1. tetragonal Al2Ba6Co3GaO3(100) surface (P4/mmm, tetragonal): ML-r2SCAN surface formation energy 0.5 J m-2
2. monoclinic HfNa3Se6V2 (C2/m, monoclinic), vanadium antisite on the Na site: ML-HSE06 (remark: further charges may be stable) transition level ε(0/+1) measured from the VBM 1.1 eV